Estimates, from a fitted model

Lab notebook, p. 12: orthorhombic MgAgPS₄ (Pna2₁, No. 33), ML-estimated forbidden gap = 2.3 eV
Lab notebook, p. 12: Pt₃Bi₆S₁₀I, ML-estimated forbidden gap = 0.70 eV
Lab notebook, p. 12: Ga₂(FeSi)₃, ML-estimated forbidden gap = 0.24 eV
Lab notebook, p. 12: Ag₂S₄SnSr, ML-estimated forbidden gap = 0.8 eV